Formula & Space group & Method & Poisson ratio \\
\hline
Ru$_3$AuYSr & #69 & ML-r2SCAN & 0.34 \\
As$_8$Se$_3$ & #166 & ML-r2SCAN+rVV10 & 0.23 \\
GaPt$_6$Ti & #123 & ML-r2SCAN & 0.33 \\
AgPt5Ga2 & Immm & ML-r2SCAN & 0.36 \\
CrZnAgF$_6$ & #163 & ML-r2SCAN+U & 0.36 \\
LaS$_2$ (lanthanum disulphide) & #14 & ML-r2SCAN & 0.27 \\
Fe11Pt4W & Cmcm & ML-r2SCAN & 0.34 \\
AgSn2BiS4 & P2/m & ML-r2SCAN+rVV10 & 0.33 \\
InCo$_4$ & #12 & ML-r2SCAN & 0.34 \\
V2Si4SnPd6Ru3 & P-6 & ML-r2SCAN & 0.34 \\
Al$_2$FeSi$_2$RuRh$_2$ & #6 & ML-r2SCAN & 0.28 \\
MoV$_2$Ta & #71 & ML-r2SCAN & 0.37 \\
TaAuPtO$_6$ & #15 & ML-r2SCAN & 0.34 \\
Ag$_2$Zn$_7$AlGe & #89 & ML-r2SCAN & 0.37 \\
Au$_2$Ni$_4$TiSr & #161 & ML-r2SCAN & 0.33 \\
Sc$_2$YSe$_4$ & #63 & ML-r2SCAN & 0.28 \\